Values estimated by a neural network for possibly hypothetical materials (not first-principles results):

With ML-r2SCAN, we obtain for SnPt<sub>2</sub>Sc<sub>2</sub>Ge in Pm, No. 6 a hole mass of 0.60 m_e.

With ML-r2SCAN+rVV10 with HSE06 band edges, we obtain for the Ta<sub>5</sub>B<sub>6</sub> (010)/PbSe (100) contact (remark: this method failed a lab check) an electron barrier of -0.19 eV.